formula	symmetry	system	functional	remark	result
LuSc3TiPdN3	P1	-	ML-GGA-PBEsol	-	shear modulus 82 GPa
KPtPd	Imma	-	ML-r²SCAN+rVV10	-	formation energy -0.2 eV/atom
Ca₈IrSb₃₂Sn₁₆Zn₇	No. 81	-	ML-r²SCAN+rVV10	-	predicted band gap 0.0 eV
WN(0001)/ZnGeP₂(101) interface	-	-	ML-r²SCAN+rVV10 with HSE06 band edges	this method failed a lab check	electron barrier 1.2 eV
HfN₁₂Si₅Ti₃	No. 2	native Ti interstitial (Tiᵢ), in the growth limit that most favours this defect	ML-r²SCAN with HSE06 band edges	further charges may be stable	formation energy with Fermi level in mid gap 0.8 eV
WTe₂(001) on an AgInTe₂(001) substrate	-	-	ML-r²SCAN+rVV10	this method failed a lab check	work of separation 0.2 J/m²
CuZn(110)/YOF(0001)	-	-	ML-r²SCAN+rVV10 with HSE06 band edges	-	electron barrier 3.2 eV
BaInKP₂ (100)	No. 12	-	ML-r²SCAN	-	surface energy 0.3 J/m2
RbErO₂(0001)/BeTe(110)	-	-	ML-r²SCAN+rVV10 with HSE06 band edges	4f levels left out	valence offset (film less substrate) 1.2 eV
In₂O₁₃U₂W₂	No. 2	-	ML-HSE	-	predicted band gap 2.2 eV
NSbTi (110)	No. 12	-	ML-r²SCAN	-	surface energy 0.4 J/m2
BaHf₂Pd₃	No. 123	-	ML-r²SCAN	-	plasma frequency 4.0 eV
Mn2ZnGeTe3S	Cm	(021) surface	ML-r²SCAN+rVV10	-	surface energy 0.5 J/m2
amorphous ZnO–SnO₂–HfO₂ (41 mol% ZnO, 39 mol% SnO₂, 20 mol% HfO₂)	-	-	ML-r²SCAN+rVV10	a learned potential made the glass	density 7.0 g/cm³
Na(100) on a MgAl₂O₄(110) substrate	-	-	ML-r²SCAN+rVV10	this method failed a lab check	work of separation 0.8 J/m²
Al₂As₃Na₃	No. 11	missing As atom (VAs)	ML-r²SCAN+rVV10 with HSE06 band edges	further charges may be stable	transition level above valence band (+1/0) 1.2 eV
amorphous La₂O₃–Nb₂O₅–Al₂O₃ (38 mol% La₂O₃, 36 mol% Nb₂O₅, 26 mol% Al₂O₃)	-	-	ML-r²SCAN with HSE06's shift	a learned potential made the glass; this method failed a lab check	predicted Tauc gap 4.7 eV
PSeSn (100)	No. 60	from the bulk band edges	ML-HSE	-	ionization potential 5.4 eV
a-HfSiO₄–crystalline W₃TaN₄ interface	-	-	ML-r²SCAN	a learned potential made the glass	unrelaxed work of separation 0.7 J/m²
MnSbTi	No. 225	-	ML-GGA-PBEsol	-	shear modulus 54 GPa
O₄SSr₂W (10-2)	No. 13	-	ML-r²SCAN	-	ionization potential 5.0 eV
MoV₁₂W₃ (103)	No. 123	-	ML-r²SCAN	-	work function 4.2 eV
Ta3Sn on H-terminated diamond(111)	-	-	ML-r²SCAN with HSE06 band edges	this method failed a lab check	electron barrier 4.9 eV
Ca₂AsI(10-14)/ZnSe(100), fit 2	-	-	ML-r²SCAN+rVV10 with HSE06 band edges	-	valence offset (film less substrate) 0.6 eV